| Compound | Symmetry | Case | Method | Remark | Result |
|---|---|---|---|---|---|
| Y₄GeAsTe₂ | No. 10 | - | ML-r2SCAN+rVV10 | - | plasma frequency 3.55 eV |
| C13H8N2O5 | P-1 | - | ML-HSE | - | predicted energy band gap 2.85 eV |
| Zr₆Rh₇Al₁₆ | No. 225 | interstitial aluminum (Alᵢ) diffusion, path: the easiest | ML-r2SCAN on a learned potential's paths | - | migration energy 2.20 eV |
| (10-11) Nb₄C₃Sb₂ surface | No. 166 | - | ML-r²SCAN | - | E_surf 1.24 J m-2 |
| amorphous Si49Mo22Ti15Al14 oxide | - | - | ML-r2SCAN with HSE06's shift | a learned potential made the glass; this method failed a lab check | predicted Tauc optical gap 4.34 eV |
| MgMn3Au3 | Ia-3d | - | ML-r²SCAN | - | shear modulus 37.3 GPa |
| CuNiV₄O₁₂ | No. 5 | - | ML-r2SCAN+U and HSE06 | - | electronic part of the relative permittivity (εel) 4.09 |
| Sr₂HfO₄ | No. 138 | point defect Br_O | an ML model of the study of a defect (r2SCAN, against HSE06's band edges) | further charges may be stable | mid-gap defect formation energy in the most favourable chemical-potential limit 0.34 eV |
| Cs₂KYCl₆ | No. 81 | - | ML-HSE | - | predicted energy band gap 6.53 eV |
| β-Al₀.₇₅In₀.₅Ga₀.₇₅O₃/β-Al₁.₂₅In₀.₂₅Ga₀.₅O₃ heterostructure, strained to β-In₀.₂₅Ga₁.₇₅O₃ (001) | - | - | an ML model of a dielectric-dependent hybrid + spin-orbit coupling | this method failed a lab check | CBM of the second layer relative to the first layer 0.52 eV |
| LiIn₂SnBr₅ | No. 36 | - | ML-HSE | - | predicted energy band gap 2.39 eV |
| La7NdBi7IO32 | P1 | - | ML-HSE | 4f levels left out | predicted energy band gap 1.55 eV |
| In₀.₂₅Ga₀.₇₅As₀.₆₈₇₅Sb₀.₃₁₂₅/InAsSb (Sb content 43.75%) heterostructure, strained to InAs₀.₆₈₇₅Sb₀.₃₁₂₅ (001) | - | - | ML-HSE06 + spin-orbit coupling | this method failed a lab check | CBM of the second layer relative to the first layer 0.06 eV |
| HfPd₃/Si(001) interface | - | - | ML-r2SCAN with HSE06 band edges | this method failed a lab check | barrier height ΦBn 0.55 eV |
| a-La₀.₄₃Lu₀.₄₂Te₀.₁₅O₁.₅₇ | - | - | ML-r²SCAN | a learned potential made the glass | zero-frequency dielectric constant 19.2 |
| Zr₆Ti₁₅B₃RuN₁₁ | No. 164 | - | ML-r²SCAN | - | electrical resistivity at 300 K 53 uOhm cm |
| BaLaFe2Ni2 | Cm | - | ML-r²SCAN | - | bulk modulus 50.6 GPa |
| TiAl₆C₂O₁₅ | No. 36 | - | ML-PBE0 | without LO-TO splitting | highest phonon wavenumber at q = 0 (without LO–TO splitting) 1600 cm-1 |
| amorphous Ge22As20Te29Se29 | - | - | ML-r2SCAN+rVV10 | a learned potential made the glass | E 19.3 GPa |
| BiScO₃/AgTaO₃ heterostructure, strained to K₀.₅Ag₀.₅Ta₀.₅Nb₀.₅O₃ (001) | - | - | an ML model of a dielectric-dependent hybrid + spin-orbit coupling | this method failed a lab check | CBM of the second layer relative to the first layer -0.48 eV |
| Cu(111)/1L-WSe₂ | - | - | ML-r2SCAN+rVV10 | - | energy per unit area to separate the interface into unrelaxed slabs 0.78 J m-2 |
| Sr2VO4 | I4/mmm | - | ML-HSE | - | electronic part of the relative permittivity (εel) 4.38 |
| Sn₉Ge₃Bi₁₆Pd₁₂ | No. 8 | - | ML-r²SCAN | - | predicted energy band gap 0.00 eV |
| SrZr₀.₂₅Hf₀.₇₅O₃/Ba₀.₅Pb₀.₅Hf₀.₇₅Ti₀.₂₅O₃ heterostructure, strained to PrScO₃ (001) | - | - | an ML model of a dielectric-dependent hybrid + spin-orbit coupling | this method failed a lab check | VBM of the first layer relative to the second layer -1.05 eV |